Approximate values: calculated results with some random noise added.

Note that the approximate DFT (r2SCAN) segregation energy relative to bulk silicon for an interstitial Cu atom at the Si₀.₇₅Ge₀.₂₅-on-Si(110) interface (1.19·10¹⁴ at./cm²) (remark: the alloy is an ordered stand-in) is about -0.1 eV.
For the segregation energy relative to bulk silicon of Se_Ge or Se_Si at the Ge/Si(111) interface (1.95·10¹⁴ at./cm²), approximate hybrid DFT (HSE06) yields 0.01 eV.
In the case of Br_i at the Ge/Si(110) heterointerface (0.8·10¹⁴ at./cm²) (remark: another sort of site lies lower), the segregation energy relative to bulk germanium from approximate DFT (r2SCAN) is 0.0 eV.
The approximate hybrid DFT (HSE06) functional places the segregation energy from bulk In₀.₅Ga₀.₅P for Bi_As or Bi_P at the In₀.₅Ga₀.₅P/GaAs(001) interface (1.56·10¹⁴ at./cm²) at -0.09 eV.
Approximate DFT (r2SCAN) segregation energy from bulk In₀.₂₅Ga₀.₇₅As for Sn_Ga or Sn_In at the In₀.₂₅Ga₀.₇₅As/GaAs(001) interface (1.56·10¹⁴ at./cm²): 0.10 eV.
Entry for substitutional As on Ge or Si sites at the Si₀.₅Ge₀.₅/Si(110) interface (1.19·10¹⁴ at./cm²) (remark: the alloy is an ordered stand-in): approximate DFT (r2SCAN) segregation energy relative to bulk silicon = about 0.05 eV.
The table lists the approximate DFT (r2SCAN) segregation energy relative to bulk germanium for an interstitial H atom at the Si₀.₅Ge₀.₅-on-Ge(001) interface (0.78·10¹⁴ at./cm²) (remark: the alloy is an ordered stand-in) as -0.2 eV.
The approximate hybrid DFT (HSE06) value of the segregation energy from bulk GaN for B in place of Ga or In at the interface of In0.25Ga0.75N on GaN(0001) (2.85×10¹⁴ per cm²) is -0.63 eV.
The approximate hybrid DFT (HSE06) segregation energy relative to bulk silicon for substitutional Ga on Ge or Si sites at the Si₀.₇₅Ge₀.₂₅/Si(001) interface (1.69·10¹⁴ at./cm²) (remark: the alloy is an ordered stand-in) is -0.2 eV.
Result for substitutional Sb on Ge or Si sites at the Si₀.₇₅Ge₀.₂₅/Si(001) interface (0.84·10¹⁴ at./cm²) (remark: the alloy is an ordered stand-in), approximate DFT (r2SCAN) level, segregation energy from bulk Si₀.₇₅Ge₀.₂₅: 0.0 eV.
The entry for P in place of N at the interface of AlN on GaN(0001) (2.85×10¹⁴ per cm²) records the approximate hybrid DFT (HSE06) segregation energy from bulk AlN as about -1.38 eV.
The approximate DFT (r2SCAN) number for the segregation energy from bulk In₀.₅Ga₀.₅As of B in place of Ga or In at the interface of In0.5Ga0.5As on InP(001) (1.43×10¹⁴ per cm²) is about -0.10 eV.
Next is substitutional Pb on Ge or Si sites at the Si₀.₅Ge₀.₅/Si(111) interface (1.95·10¹⁴ at./cm²) (remark: the alloy is an ordered stand-in), where approximate DFT (r2SCAN) puts the segregation energy relative to bulk silicon at -0.07 eV.
For the AlN/GaN(0001) heterostructure with an interfacial N atom replaced by S (2.85·10¹⁴ at./cm²), the segregation energy from bulk AlN at the approximate DFT (r2SCAN) level of theory is about -0.56 eV.
The approximate DFT (r2SCAN) prediction for the segregation energy relative to bulk silicon of the Si/Si₀.₇₅Ge₀.₂₅(001) heterostructure with Zn replacing an interfacial Ge or Si atom (1.66·10¹⁴ at./cm²) (remark: the alloy is an ordered stand-in) is about -0.28 eV.
